Al solute in Rh at 750 K by ML-r²SCAN => Gibbs free energy of grain boundary segregation -0.17 eV